Surrogate-model predictions

Compound	Space group	Case	Method	Remark	Result
WS2	-	Li in interstitial configuration in the +1 charge state, bulk 2H	estimated HSE06	-	migration energy 0.53 eV
monoclinic ZrO2	P21/c	nearest-neighbor pair of N on the O site and a K_Zr substitution	ML-HSE06	-	neutral-state association energy 3.81 eV
beta-Si3N4	P63/m	1NN complex of the Ca-on-Si substitution with Si occupying one N site	ML-estimated HSE06	-	binding energy of the complex formed via Ca_Si(0) + Si_N(+1) → Ca_Si–Si_N(+1) 4.27 eV
wurtzite AlN	-	Ca on Al's site next to Mn on Al's site	ML-estimated HSE06	-	binding energy (positive if they attract) (Ca_Al(-1) + Mn_Al(+1) → Ca_Al–Mn_Al(0)) 0.84 eV
In0.5Ga0.5As, with In and Ga in alternate (001) planes (the real alloy is mostly random)	-	nearest-neighbour configuration of C at a site normally held by As and Sc substituting for In	estimated HSE06	-	binding energy (Fermi level at the valence band's top) -0.01 eV
diamond cubic Si	Fd-3m	interstitial Co next to interstitial O	surrogate HSE06	shallow levels aren't counted	transition level above valence band (+1/0) 1.11 eV
germanium	-	Te on Ge's site next to Ti on Ge's site	ML-estimated HSE06	-	binding energy (positive if they attract) (between neutral defects) 0.27 eV
α-quartz SiO2	-	Ag substituting for Si next to Sc in place of one Si atom	ML-estimated HSE06	-	pair binding energy (Ag_Si(-3) + Sc_Si(-1) → Ag_Si–Sc_Si(-4)) -1.9 eV
beta-Ga2O3	C2/m	W replacing a Ga atom beside Ca substituting for Ga	ML-predicted HSE06	shallow levels aren't counted	ε(0/-1) above the valence band maximum 3.97 eV
polar orthorhombic HfO2	-	Be_Hf-Si_Hf pair	estimated HSE06	shallow levels aren't counted	transition level below conduction band (+2/+1) 5.5 eV
2H-WSe2	-	Fe-on-W substitution as a nearest neighbour of Hf at a site normally held by W	ML-estimated HSE06	-	binding energy for E_F pinned at mid-gap 0.01 eV
3C-SiC	F-43m	Be interstitial beside substitutional O on the C sublattice	estimated HSE06	-	binding energy for E_F pinned at the conduction band's bottom 1.53 eV
BN	F-43m	vacancy-assisted Y on B sites (with V_B) with charge -3, zinc-blende	surrogate HSE06	-	migration enthalpy 3.73 eV
θ-Al2O3	-	vacancy of Al next to interstitial Na	estimated HSE06	-	energy released by the reaction v_Al(-2) + Na_i(+1) → v_Al–Na_i(-1) 2.58 eV
cubic Y2O3	-	interstitial Ni atom and one H atom in an interstitial position on neighbouring sites	surrogate HSE06	shallow levels aren't counted	transition level above valence band (+2/+1) 2.64 eV
Si2N2O	Cmc21	interstitially diffusing B with charge +1, orthorhombic	ML-predicted r2SCAN	-	kinetic barrier to long-range diffusion 1.49 eV
diamond	-	substitutional Sb on the C sublattice next to a Sn atom occupying a C site	surrogate HSE06	-	binding energy (positive if they attract) (Sb_C(+1) + Sn_C(0) + 2 e⁻ → Sb_C–Sn_C(-1)) -3.05 eV
HfSiO4	I41/amd	Al on Hf's site next to Mg on Hf's site	ML-estimated HSE06	shallow levels aren't counted	position of the -2/-3 level above the VBM 1.78 eV
TiO2	P42/mnm	Pt migration by the interstitial mechanism, rutile, charge 0	ML-predicted HSE06	-	energy barrier for diffusion (excluding formation) 1.12 eV
fluorite CaF2	-	Li_Ca-O_F pair	estimated HSE06	-	energy gain upon Li_Ca(-1) + O_F(-1) → Li_Ca–O_F(-2) -0.33 eV
rutile SnO2	-	nearest-neighbour pair of the Be interstitial and Y occupying one Sn site	surrogate HSE06	shallow levels aren't counted	+2/+1 thermodynamic level (from VBM) 0.06 eV
InGaZnO4	P2/m	nearest-neighbour pair of Zn at a site normally held by Ga and substitutional B on the Ga site, an ordered alloy	ML-predicted HSE06	-	binding energy (positive if they attract) (B_Ga(+1) + Zn_Ga(0) → B_Ga–Zn_Ga(+1)) 0.43 eV
zinc-blende BAs	-	Y interstitial with charge +1	estimated HSE06	-	kinetic barrier to long-range diffusion 1.74 eV
wurtzite GaN	-	1NN complex of F occupying one N site with one Ag atom in place of a host Ga atom	ML-estimated HSE06	-	binding energy of the +1 complex 1.93 eV
HfZrO4	Pc	Mg replacing a Zr atom next to P at a Hf site, an ordered alloy	ML-predicted HSE06	shallow levels aren't counted	-1/-3 ionization level above the VBM 4.55 eV
LaAlO3	-	mobile interstitial H in charge state -1, rhombohedral	ML-estimated r2SCAN	-	migration barrier 0.9 eV